| Formula | Space group | Case | Method | Remark | Result |
|---|---|---|---|---|---|
| Lu2NiO3(O2) | C2/m | - | ML-r2SCAN+U | - | bulk modulus B 158 GPa |
| Zn2GaPN4 | I-4 | Si dopant on a Ga site | ML-DD-RSH-CAM | further charges may be stable | charge-state transition level (+1/0) referenced to the VBM 4.50 eV |
| Nb3SnC2 | P6_3/mmc | - | ML-r2SCAN | - | plasma frequency 4.56 eV |
| trigonal Cs2PtC2(10-10)/trigonal BaSb2O6(11-20) heterojunction | - | - | ML-r2SCAN+rVV10 with HSE06 band edges | - | valence band offset of Cs2PtC2 with respect to BaSb2O6 4.15 eV |
| Pt2Pd3 | F-43m | neutral Pd vacancy, Pd-rich | ML-r2SCAN | - | formation enthalpy 0.86 eV |
| R-3m B6As(01-12) on R-3m MgAl2Se4(0001) | - | - | ML-r2SCAN+rVV10 | this method failed a lab check | ideal work of separation (W_sep) 0.34 J m-2 |
| P7H6N21F8 | R3m | - | ML-r2SCAN | - | formation enthalpy -0.85 eV atom⁻¹ |
| K3GaP2 | C2/c | - | ML-r2SCAN+rVV10 | without LO-TO splitting | top zone-centre optical mode 357 cm-1 |